Machine-learning estimates, not calculations

Calculations on a defect pair of Cd substituting for Hf and Sn substituting for Hf in monoclinic HfO<sub>2</sub> [#14] with ML-predicted HSE06 yield an association energy (Fermi level at the host's own trapped hole's level, positive = bound) of 0.14 eV.

Calculations on a defect pair of Al substituting for Ga and a Cu interstitial defect in beta-Ga<sub>2</sub>O<sub>3</sub> with surrogate HSE06 (remark: shallow levels aren't counted) yield a (+1/+2) CTL above the VBM of 1.92 eV.

Calculations on a defect pair of Sb substituting for Si and a C monovacancy in 4H-SiC with surrogate HSE06 (remark: shallow levels aren't counted) yield a (-1/0) CTL below the CBM of 0.87 eV.

With ML-estimated HSE06, we obtain for Hf on Ga's site next to W on Ga's site in wurtzite GaN [P63mc] an association energy (Hf<sub>Ga</sub> (q = +1) + W<sub>Ga</sub> (q = +2) -> (Hf<sub>Ga</sub>-W<sub>Ga</sub>) (q = +3), positive = bound) of -0.77 eV.